Surrogate-model predictions for possibly hypothetical materials (not calculations)

* Bi4Te3(10-14) [R-3m]/InSe(0001) [R3m]: ML-r2SCAN+rVV10 with HSE06 band edges valence band offset Ev(film) − Ev(substrate) 1.18 eV
* Ibam SiS2(010) on F-43m InP(110): ML-r2SCAN+rVV10 with HSE06 band edges valence band offset Ev(film) − Ev(substrate) -1.56 eV
* GeTe(111) [Fm-3m]/RbLaO2(0001) [R-3m]: ML-r2SCAN+rVV10 with HSE06 band edges valence band offset Ev(film) − Ev(substrate) 0.49 eV
* RbTmO2(0001) [R-3m]/NaInSe2(10-11) [R-3m], fit 2: ML-r2SCAN+rVV10 with HSE06 band edges (remark: 4f levels left out) valence band offset Ev(film) − Ev(substrate) 0.67 eV
* I41/amd TaBO4(110) on Pn-3m SiC2N4(111): ML-r2SCAN+rVV10 with HSE06 band edges valence band offset Ev(film) − Ev(substrate) -2.11 eV
* Fm-3m AgCl(110) on Fddd InOF(011): ML-r2SCAN+rVV10 with HSE06 band edges valence band offset Ev(film) − Ev(substrate) 1.74 eV
* CaO2(001) [I4/mmm]/Si3Ge(112) [P-4m2] [diamond structure (110)]: ML-r2SCAN+rVV10 with HSE06 band edges valence band offset Ev(film) − Ev(substrate) -1.31 eV
* LiOH(001) [P4/nmm]/RbLuO2(0001) [R-3m]: ML-r2SCAN+rVV10 with HSE06 band edges valence band offset Ev(film) − Ev(substrate) -4.58 eV
* NaCl(100) [Fm-3m]/YTaO4(001) [P2/c]: ML-r2SCAN+rVV10 with HSE06 band edges valence band offset Ev(film) − Ev(substrate) 0.07 eV
* BiNbO4(010) [Pnna]/BiGaO3(010) [Pcca]: ML-r2SCAN+rVV10 with HSE06 band edges valence band offset Ev(film) − Ev(substrate) -0.56 eV
* R-3m RbLaS2(10-14) on Fm-3m PbF2(110), fit 2: ML-r2SCAN+rVV10 with HSE06 band edges valence band offset Ev(film) − Ev(substrate) 2.05 eV
* Li3Sb(100) [Fm-3m]/RuTe2(100) [Pa-3]: ML-r2SCAN+rVV10 with HSE06 band edges valence band offset Ev(film) − Ev(substrate) 1.04 eV
* LiCl(100) [Fm-3m]/SiO2(101) [P42/mnm]: ML-r2SCAN+rVV10 with HSE06 band edges valence band offset Ev(film) − Ev(substrate) 0.78 eV
* BaMoO4(001) [I41/a]/AlN(10-10) [P63mc]: ML-r2SCAN+rVV10 with HSE06 band edges valence band offset Ev(film) − Ev(substrate) -2.29 eV
* Cu2CdGeSe4(001) [I-42m]/Lu2O3(100) [Ia-3]: ML-r2SCAN+rVV10 with HSE06 band edges valence band offset Ev(film) − Ev(substrate) 2.18 eV
* CaAl4O7(110) [C2/c]/CaGeN2(100) [I-42d]: ML-r2SCAN+rVV10 with HSE06 band edges valence band offset Ev(film) − Ev(substrate) -1.90 eV
* PdS2(001) [Pbca]/SrO(100) [Fm-3m]: ML-r2SCAN+rVV10 with HSE06 band edges valence band offset Ev(film) − Ev(substrate) 0.29 eV
* KLaO2(10-14) [R-3m]/Ca3Ti2O7(100) [Cmc21]: ML-r2SCAN+rVV10 with HSE06 band edges valence band offset Ev(film) − Ev(substrate) -0.11 eV
* P4/nmm LaCuOS(001) on Pbca ZnSb(100): ML-r2SCAN+rVV10 with HSE06 band edges valence band offset Ev(film) − Ev(substrate) -0.25 eV
* Sr3Sn2O7(100) [Cmcm]/ZnSnP2(101) [I-42d]: ML-r2SCAN+rVV10 with HSE06 band edges valence band offset Ev(film) − Ev(substrate) -2.30 eV
* SiB3(110) [Imma]/HfSe3(001) [P21/m]: ML-r2SCAN+rVV10 with HSE06 band edges valence band offset Ev(film) − Ev(substrate) -0.37 eV
* C(111) [Fd-3m]/YFeO3(100) [Pnma]: ML-r2SCAN+rVV10 with HSE06 band edges valence band offset Ev(film) − Ev(substrate) 1.11 eV
* CaF2(110) [Fm-3m]/BaTiO3(100) [P4mm], fit 3: ML-r2SCAN+rVV10 with HSE06 band edges valence band offset Ev(film) − Ev(substrate) -2.71 eV
* P-3m1 Er2O2Se(0001) on R-3m Sb2Te2Se(0001): ML-r2SCAN+rVV10 with HSE06 band edges (remark: 4f levels left out) valence band offset Ev(film) − Ev(substrate) -0.03 eV
* NaCl(100) [Fm-3m]/Ca4As2O(101) [I4/mmm]: ML-r2SCAN+rVV10 with HSE06 band edges valence band offset Ev(film) − Ev(substrate) -4.41 eV
* NaCl(110) [Fm-3m]/RbMgF3(010) [Pnma]: ML-r2SCAN+rVV10 with HSE06 band edges valence band offset Ev(film) − Ev(substrate) 2.09 eV
* RbLaO2(10-14) [R-3m]/BaHfN2(001) [P4/nmm]: ML-r2SCAN+rVV10 with HSE06 band edges valence band offset Ev(film) − Ev(substrate) -2.07 eV
* Ba3Nb2O8(01-12) [R-3m]/SiO2(01-11) [P3221]: ML-r2SCAN+rVV10 with HSE06 band edges valence band offset Ev(film) − Ev(substrate) 1.36 eV
* CaZrO3(010) [Pnma]/MgNb2O6(100) [Pbcn]: ML-r2SCAN+rVV10 with HSE06 band edges valence band offset Ev(film) − Ev(substrate) 1.00 eV
* CoCr2O4(100) [Fd-3m]/BaGeO3(100) [Pm-3m], fit 2: ML-r2SCAN+rVV10 with HSE06 band edges valence band offset Ev(film) − Ev(substrate) 0.58 eV
* RuAl2(001) [Fddd]/SrCaGe(001) [Pnma]: ML-r2SCAN+rVV10 with HSE06 band edges valence band offset Ev(film) − Ev(substrate) 0.53 eV
* HfO2(100) [Pca21]/Pb2ZrTiO6(110) [I4mm] [perovskite (100)]: ML-r2SCAN+rVV10 with HSE06 band edges valence band offset Ev(film) − Ev(substrate) -1.22 eV